Output of a DFT surrogate (not simulated directly)

ML-r2SCAN run on Ta3Cu/amorphous ZrO2 stack, interfacial oxygen 2 nm⁻² (remark: a learned potential made the glass) finished: unrelaxed W_sep = 3.6 J/m^2
ML-r2SCAN run on Si3Lu/amorphous Al2O3 stack, interfacial oxygen 2 nm⁻² (remark: a learned potential made the glass) finished: unrelaxed W_sep = 2.3 J/m^2
ML-r2SCAN run on AcHf2N3 (P-3m1) finished: shear modulus = 137 GPa
ML-r2SCAN run on Pd5AlTe (P4/mmm), (221) surface finished: γ_surf = 1.1 J/m^2
ML-r2SCAN run on monoclinic TaNb2N5 (C2/m, no. 12) finished: average electron effective mass = 0.7 m0
ML-r2SCAN run on orthorhombic YPaZn5Si (Cmcm, no. 63) finished: ω_p = 2.8 eV
ML-r²SCAN+rVV10 run on (0001) hexagonal Sr2Ca3Sb3 surface (P6_3/mcm, no. 193) finished: work function φ = 2.2 eV
ML-r2SCAN run on tetragonal Rb2Sc2Ta2O9 (P4/mmm, no. 123) finished: E_f = -3.1 eV per atom